Estimated by a model fitted to DFT

| Compound | Symmetry | Case | Theory | Remark | Result |
|---|---|---|---|---|---|
| monoclinic gallium sesquioxide | - | Ti_Ga-Fe_Ga | estimated HSE06 | shallow levels aren't counted | trap level E_t − E_v (+1/0) 3.28 eV |
| diamond cubic Si | Fd-3m | interstitial Fe next to interstitial Li | ML-estimated HSE06 | - | association energy (isolated defects minus complex) for (Feᵢ–Liᵢ)⁺¹ formed from Feᵢ⁰ + Liᵢ⁺¹ 0.17 eV |
| gallium mononitride | - | Y_Ga-P_N | estimated HSE06 | - | association energy (isolated defects minus complex) for (P_N–Y_Ga)⁺⁵ formed from P_N⁺¹ + Y_Ga⁰ + 4 h⁺ 0.24 eV |
| 2H-WS2 | P63/mmc | interstitial F next to interstitial Na | ML-HSE06 | - | association energy (isolated defects minus complex) for E_F at the VBM 0.62 eV |
| ferroelectric orthorhombic hafnium(IV) oxide | - | W_Hf-Lu_Hf | estimated HSE06 | - | association energy (isolated defects minus complex) for (Lu_Hf–W_Hf)⁻⁵ formed from Lu_Hf⁻¹ + W_Hf⁻⁴ -0.38 eV |
| monoclinic ZrO2 | P21/c | Ga on O's site next to interstitial Cl | ML-HSE06 | - | association energy (isolated defects minus complex) for (Ga_O–Clᵢ)⁺⁶ formed from Ga_O⁺⁵ + Clᵢ⁺¹ -0.07 eV |
| c-diindium trioxide | - | N_O-I_O | ML-predicted HSE06 | shallow levels aren't counted | trap level E_t − E_v (+4/+3) 0.75 eV |
| α-quartz silicon(IV) oxide | #154 | Fᵢ-Si_O | ML-estimated HSE06 | shallow levels aren't counted | trap level E_t − E_v (+4/+3) 0.23 eV |
| zinc-blende ZnS | #216 | Cuᵢ-Ti_Zn | ML-predicted HSE06 | - | association energy (isolated defects minus complex) for (Ti_Zn–Cuᵢ)⁰ formed from Ti_Zn⁰ + Cuᵢ⁰ 0.74 eV |
| wurtzite ZnO | P63mc | Na on Zn's site next to Te on O's site | ML-HSE06 | shallow levels aren't counted | trap level E_t − E_v (0/-1) 1.32 eV |
| zinc-blende SiGe | - | V_Ge-In_Si, modeled as an ordered alloy | ML-predicted HSE06 | - | association energy (isolated defects minus complex) for (In_Si–V_Ge)⁰ formed from In_Si⁻¹ + V_Ge⁰ + h⁺ 1.5 eV |
| magnesium monoxide | - | diffusion of magnesium-site nickel via magnesium vacancies, 1- charge state | ML-predicted r2SCAN | - | migration barrier 2.09 eV |
| cubic carborundum | #216 | interstitial chromium diffusion, 3C, 3+ charge state | ML-predicted r2SCAN | - | migration barrier 3.2 eV |
| cubic yttrium sesquioxide | - | Nᵢ-Ge_Y | ML-predicted HSE06 | - | association energy (isolated defects minus complex) for (Ge_Y–Nᵢ)⁻⁴ formed from Ge_Y⁻¹ + Nᵢ⁻³ 0.12 eV |
| cadmium(II) telluride | - | Y_Cd-I_Te | ML-predicted HSE06 | - | association energy (isolated defects minus complex) for (I_Te–Y_Cd)⁺² formed from I_Te⁺¹ + Y_Cd⁺¹ -0.25 eV |
| α-Al2O3 | R-3c | Ta on Al's site next to interstitial C | surrogate HSE06 | shallow levels aren't counted | trap level E_t − E_v (+4/+3) 1.51 eV |
| zinc-blende ZnSe | F-43m | Ca on Zn's site next to a vacancy of Se | ML-estimated HSE06 | - | association energy (isolated defects minus complex) for (Ca_Zn–V_Se)⁰ formed from Ca_Zn⁰ + V_Se⁰ 0.56 eV |
| zinc-blende GaAs | F-43m | Be on Ga's site next to interstitial As | surrogate HSE06 | shallow levels aren't counted | trap level E_t − E_v (-1/-2) 1.3 eV |
| HfZrO4 | Pc | C on Zr's site next to La on Hf's site, an ordered alloy | surrogate HSE06 | shallow levels aren't counted | trap depth E_c − E_t (0/-1) 4.42 eV |
| beta-trisilicon tetranitride | - | Cᵢ-Sc_Si | surrogate HSE06 | shallow levels aren't counted | trap level E_t − E_v (-1/-2) 4.1 eV |
| cubic boron nitride | #216 | Sc_B-C_B | ML-predicted HSE06 | - | association energy (isolated defects minus complex) for (C_B–Sc_B)⁻¹ formed from C_B⁻¹ + Sc_B⁰ 1.06 eV |
| monoclinic indium gallium zinc oxide | #10 | V_Ga-Re_Zn, modeled as an ordered alloy | ML-predicted HSE06 | - | association energy (isolated defects minus complex) for (Re_Zn–V_Ga)⁻¹ formed from Re_Zn⁺² + V_Ga⁻³ 2.46 eV |
| aluminium nitride | - | O_N-Cl_N | surrogate HSE06 | - | association energy (isolated defects minus complex) for (Cl_N–O_N)⁺¹ formed from Cl_N⁰ + O_N⁺¹ 1 eV |
| rutile (titanium(IV) oxide) | - | Fe_Ti-B_Ti | ML-predicted HSE06 | - | association energy (isolated defects minus complex) for (B_Ti–Fe_Ti)⁺¹ formed from B_Ti⁰ + Fe_Ti⁺¹ 0.45 eV |
| zircon-type ZrSiO₄ | - | Re_Zr-F_O | estimated HSE06 | - | association energy (isolated defects minus complex) for (F_O–Re_Zr)⁻³ formed from F_O⁻¹ + Re_Zr⁻² 0.51 eV |
| aluminium arsenide | - | interstitial silicon diffusion, neutral charge state | ML-r2SCAN | - | migration barrier 0.9 eV |
| alpha-tin(II) oxide | - | Sr_Sn-K_Sn | surrogate HSE06 | - | association energy (isolated defects minus complex) for (K_Sn–Sr_Sn)⁻¹ formed from K_Sn⁻¹ + Sr_Sn⁰ 0.01 eV |
| hexagonal tungsten(IV) selenide | #194 | interstitial beryllium diffusion, bulk 2H, neutral charge state | ML-estimated r2SCAN | - | migration barrier 1.14 eV |
| hafnon (hafnium(IV) silicate) | - | V_Si-Zr_Si | estimated HSE06 | - | association energy (isolated defects minus complex) for (Zr_Si–V_Si)⁻⁴ formed from Zr_Si⁰ + V_Si⁻⁴ 0.48 eV |